Estimated by a model fitted to DFT

## hexagonal MnBi(10-10) on tetragonal Nb4O5(100)
ML-r2SCAN+rVV10 results
work of separation W_sep: 1.94 J m-2

## cubic HoTl(111) on cubic ZrB12(111)
ML-r2SCAN+rVV10 results
work of separation W_sep: 3.7 J m-2